# Learned estimates of DFT results for possibly hypothetical materials (not calculations)

Calculations on tetragonal Nb6MoRu (I4/mmm) with ML-r²SCAN yield a width of hyperbolic range of 0.000 eV.
With ML-r²SCAN, we obtain for orthorhombic Hf6TaMnZn4GePt7 (Pmm2) a width of hyperbolic range of 0.000 eV.
With ML-r²SCAN, we obtain for tetragonal Y2CoAu3Zn4 (P-4m2) a width of hyperbolic range of 0.000 eV.
With ML-r²SCAN, we obtain for monoclinic Y4ZnSeTe2 (P2/m) a width of hyperbolic range of 0.000 eV.
With ML-r²SCAN, we obtain for trigonal Sc3Ga2Co3Si2Pd (P-3m1) a width of hyperbolic range of 0.000 eV.
Calculations on trigonal Zr3FeAl5 (P-3m1) with ML-r²SCAN yield a width of hyperbolic range of 0.000 eV.
With ML-r²SCAN, we obtain for trigonal Sc3TaAl2C2 (P3m1) a width of hyperbolic range of 0.070 eV.
Calculations on tetragonal Ba6Si8Ge4Pd9Pt3 (P4mm) with ML-r²SCAN yield a width of hyperbolic range of 0.000 eV.